Surrogate-model predictions for real and hypothetical materials (not first-principles results):

We ran ML-r²SCAN on a neutral Sc vacancy in Sc5ZnIn2B2 (space group P4/mbm) (Sc-rich) and found that its formation energy is 2.74 eV.

When the AlP/Al$_x$Ga$_{1-x}$As (x = 0.25) heterojunction, (001) orientation, at the in-plane lattice constant of GaSb is calculated with ML-HSE06 + SOC (remark: this method failed a lab check), the electron barrier from the first layer into the second is 0.03 eV.

When As3 Si4 Sr2 (space group P6$_3$/mmc) is calculated with ML-r²SCAN, the formation energy is -0.48 eV/atom.

When the BaWO$_4$ (001)/CuAu (101) interface is calculated with ML-r²SCAN+rVV10 with HSE06 band edges, the electron barrier is 2.45 eV.

We ran ML-r²SCAN on Ag2 Be1 Si1 Te4 (space group I-4) (T = 300 K) and found that its isotopically pure lattice thermal conductivity is 1.58 W/(m K).

When a-Te$_{24.8}$Si$_{6.4}$B$_{3.4}$Y$_3$O$_{43.7}$N$_{18.7}$ is calculated with ML-r²SCAN with HSE06's shift (remark: a learned potential made the glass; this method failed a lab check), the predicted Tauc gap is 2.99 eV.

We ran ML-r²SCAN+rVV10 on bilayer NiSeO3 (remark: this method failed a lab check) and found that its work of separation is 0.344 J/m².

We ran ML-r²SCAN on the (0001) surface of Mn3Ru2Zn3 (space group P63/mcm) and found that its surface energy is 1.64 J/m2.